Values estimated by a neural network for real and hypothetical materials (not simulated directly):

PuMoC2 (Pnma), (101) surface by ML-DFT (r2SCAN) -> WF 2.41 eV
TiCu on ZnO(10-10) by ML-r2SCAN with HSE06 band edges (remark: this method failed a lab check) -> electron barrier height -0.27 eV
C14H12Ag2N2O4 (C2/c) by ML-r2SCAN+rVV10 -> electron band mass 3.6 m_e
(031) GdReCo surface (Imma) by ML-DFT (r2SCAN) -> WF 3.39 eV
SrIn3O6 (Pcca) by ML-r2SCAN+U -> formation energy from the elements -1.99 eV/atom
CaGe on ZnO(0001) by ML-DFT (r2SCAN) -> interface energy per unit area -2.37 J/m^2
amorphous Sb31Ga4Se65 by ML-r2SCAN+rVV10 (remark: a learned potential made the glass) -> elastic modulus (E) 20.4 GPa
LiTaN2 (I-42d), (001) surface by ML-DFT (r2SCAN) -> surface energy σ 2.17 J/m^2
amorphous Ge24Te76 by ML-r2SCAN+D3 (remark: a learned potential made the glass) -> formation energy E_f 0.08 eV/atom
KYMnO4 (Pbcm) by ML-hybrid DFT (HSE06) -> predicted band gap Eg 2.39 eV
Pd2Se3 (Pmmn), Se and Pd on each other's sites, charge: 0 by ML-DFT (r2SCAN) -> energy required to interchange two atoms on nearby lattice sites 2.01 eV
LiMn2O3 (P-1) by ML-r2SCAN+U -> mh* 2.68 m_e
Bi3ScO6 (R-3), O vacancy by ML-DD-RSH-CAM (remark: further charges may be stable) -> ε(+/0) − Ev 2.75 eV
Zn2SnSiN4 (Pmn2_1), C on the N site by an ML model of the study of a defect (r2SCAN, against HSE06's band edges) (remark: further charges may be stable) -> formation energy of the defect with the Fermi level at mid-gap, under growth conditions that favour it 3.19 eV
c-BN(001) covered by La5Si3 by ML-r2SCAN with HSE06 band edges (remark: this method failed a lab check) -> electron barrier height 3.41 eV
CdGaSbSe (Pmn2_1), temperature: 300 by ML-r2SCAN+rVV10 -> isotopically pure average lattice thermal conductivity at room temperature (r2SCAN, BTE) 6.9 W/m-K